# Output of a DFT surrogate for real and hypothetical materials

ML-DFT-r2SCAN predicts that FeIn2Ni2Y10 (Immm, #71) has a maximum plasma frequency of 1.67 eV.

ML-r2SCAN+rVV10 and r2SCAN gives S4Ta (C2/c, #15) an e⁻ polaron eff. mass of 0.59 m_0.

ML-DFT-PBEsol predicts that C6H5Cl2NO (P2_1/c, #14) has a density of 1.70 g/cm3.

ML-DFT-r2SCAN predicts that GaNi2Ti3 (P-3m1, #164) has a volume per atom of 14.0 A^3/atom.

ML-DFT-r2SCAN gives CaSr5Mg6 (Cmmm) a θ_Debye of 228 K.

ML-DFT-r2SCAN predicts that BaGeIr2 (I-4m2, #119) has a P-wave velocity V_P of 3.74 km/s.

ML-DFT-r2SCAN predicts that CuHfMgRh (F-43m, #216) has a reflectivity (633 nm) of 40.7 %.

ML-r2SCAN+rVV10 predicts that In(101) on KCl(110) (rock salt structure) (remark: this method failed a lab check) has a work of adhesion W_ad (at most 2γ_metal) of 0.295 J m-2.

ML-r2SCAN+rVV10 gives the (10-1) surface of Pb2TeSe6 (C2/m) (from the bulk band edges) an electron affinity of 4.85 eV.

ML-DFT-r2SCAN gives Ni3Rh2Ti2 (C2/m, #12) an ε_2^inter(0.5 eV) of 75.

ML-DFT-r2SCAN gives V10Ir2Ru3Pt5 (Cmmm) a volume per atom of 13.8 A^3/atom.

ML-r2SCAN shifted to the HSE06 gap predicts that Dy2NpO6Zn (R3, #146) has a n_⊥c (λ = 589 nm) of 2.03.

ML-r2SCAN with spin–orbit coupling gives Bi6GaHo9O48Pb12 (Cmcm, #63) a conduction band spin splitting parameter α_c of 0.0000 eV Å.

ML-r2SCAN+U predicts that copper(II) molybdate (CuMoO4) (Cmmm, #65) (T/K = 300) has a κ-weighted median phonon speed of 3.63 km/s.

ML-r2SCAN+rVV10 with HSE06 band edges predicts that a V3Sn(111) contact on PbSe(100) (remark: this method failed a lab check) has a Schottky barrier to the valence band of 0.34 eV.

ML-r2SCAN+rVV10 predicts that K2Zn2CdHg3Te6Se (P-3m1) has a cohesive energy E_c of 2.31 eV atom⁻¹.